Calculated results with some random noise added

Crystal & Space group & Case & Functional & Remark & Result \\
\hline
C & Fd-3m & Si on C's site next to Si on C's site & approximate HSE06 & - & distance of the +1/0 level below the conduction band 4.5 eV \\
α-Al2O3 & - & nearest-neighbour pair of C on the O sublattice and a single Si atom replacing Al & approximate HSE06 & - & complex binding energy for total charge -1 2.08 eV \\
wurtzite GaN & - & Mn on Ga's site next to interstitial N & approximate HSE06 & - & charge-conserving binding energy for Mn_Ga(0) + N_i(+1) → Mn_Ga–N_i(+1) 1.3 eV \\
monoclinic HfO2 & - & Sc on Hf's site next to Zr on Hf's site & approximate HSE06 & - & reaction energy gain for Sc_Hf(0) + Zr_Hf(0) → Sc_Hf–Zr_Hf(0) -0.07 eV \\
β-Ga2O3 & - & substitutional S on the O site and substitutional Al on the Ga site side by side & approximate HSE06 & the host may rearrange around Al_Ga–S_O(+4) & transition level above valence band (+4/+2) 0.96 eV \\
HfZrO4 & Pc & complex of an O vacancy and a vacancy on the Zr site, an ordered alloy & approximate HSE06 & the host may rearrange around v_O–v_Zr(+2); a lower state of v_O–v_Zr(+2) may be missing; v_Zr(0) can rearrange into a lower defect; the host may rearrange around v_Zr(0); v_Zr can rearrange into a lower defect & binding energy (positive if they attract) (v_O(+2) + v_Zr(0) → v_O–v_Zr(+2)) 1.04 eV \\
Si-I & - & nearest-neighbor pair of Se substituting for Si and a Ga_Si substitution & approximate HSE06 & - & binding energy (attraction positive) for Ga_Si(-1) + Se_Si(+1) → Ga_Si–Se_Si(0) 0.75 eV \\
rock-salt MgO & - & Zn interstitial in the +2 charge state & approximate HSE06 & - & energy barrier for diffusion (excluding formation) (in all three dimensions) 0.61 eV \\
zinc-blende GaSb & - & Si on the Sb sublattice and the Ga-on-Sb substitution on neighbouring sites & approximate HSE06 & Ga_Sb(-1) may not be converged & fixed-charge binding energy (q = -2) -0.08 eV \\
hafnon, HfSiO4 & - & single La atom replacing Hf next to the La_Hf substitutional defect & approximate HSE06 & - & binding energy (positive if they attract) (Fermi level at the conduction band's bottom) -0.18 eV \\
rhombohedral LaAlO3 & - & Hf on Al's site next to N on O's site & approximate HSE06 & Hf_Al–N_O(+5) is lower with its parts further apart; Hf_Al–N_O(+5) may not be converged; Hf_Al–N_O(+4) has rearranged away from the named sites; Hf_Al–N_O(+4) may not be converged & +5/+4 level relative to the VBM 0.34 eV \\
wurtzite AlN & - & vacancy on the Al site paired with a V_N vacancy & approximate HSE06 & v_Al can rearrange into a lower defect & binding energy of the +1 complex 2.22 eV \\
zinc-blende GaP & - & interstitially diffusing Mg carrying total charge +2 & approximate HSE06 & - & migration barrier (in all three dimensions) 1.14 eV \\
SnO2 & - & P in interstitial configuration, q = +3, rutile & approximate HSE06 & At the lowest form or the saddle a carrier is only weakly bound, and spreads over much of the supercell & hopping barrier for long-range diffusion (along [0 0 1]) 1.98 eV \\
zinc-blende CdTe & - & P substituting for Te and Na occupying one Cd site side by side & approximate HSE06 & - & position of the -1/-2 level above the VBM 1.02 eV \\
A-La2O3 & - & O interstitial & approximate HSE06 & - & 0/-2 charge-state transition energy above the VBM 1.74 eV \\
2H-MoS2 & - & nearest-neighbour pair of one O atom in place of a host S atom and substitutional F on the S site & approximate HSE06 & - & 0/-1 charge-state transition energy above the VBM 1.6 eV \\
zinc-blende GaAs & - & Be_Ga substitution next to a Li atom at an interstitial site & approximate HSE06 & - & binding energy evaluated at mid-gap 0.37 eV \\
bulk hexagonal BN & - & complex of Al replacing a B atom and an O atom occupying a N site & approximate HSE06 & - & complex binding energy, Al_B(0) + O_N(+1) → Al_B–O_N(+1) 0.83 eV \\
rutile GeO2 & P42/mnm & O monovacancy and a vacancy on the O sublattice side by side & approximate HSE06 & v_O–v_O(+4) may not be converged & fixed-charge binding energy for v_O(+2) + v_O(+2) → v_O–v_O(+4) -0.3 eV \\
crystalline InGaZnO4, with Ga and Zn ordered in rows & - & W on the In site paired with a V_In vacancy & approximate HSE06 & W_In(+3) may not be converged & reaction energy gain for W_In(+3) + v_In(-1) → W_In–v_In(+2) 1.7 eV \\
β-Si3N4 & - & Si monovacancy with P on the Si sublattice as its nearest neighbour & approximate HSE06 & the host may rearrange around P_Si–v_Si(+1); P_Si–v_Si can rearrange into a lower defect; v_Si can rearrange into a lower defect & complex binding energy, P_Si(+1) + v_Si(0) → P_Si–v_Si(+1) 0.31 eV \\
CaF2 & Fm-3m & vacancy of Ca next to a vacancy of Ca & approximate HSE06 & the host may rearrange around v_Ca–v_Ca(0); the host may rearrange around v_Ca(0) & binding energy (positive if they attract) (v_Ca(0) + v_Ca(0) → v_Ca–v_Ca(0)) 1.25 eV \\
BeO & - & Ca interstitial in the +2 charge state, wurtzite & approximate r2SCAN & r2SCAN's barrier changed by +0.30 eV from the smaller supercell to the larger, so it may not be converged in the cell's size & diffusion barrier (within the (0 0 1) plane) 2.18 eV \\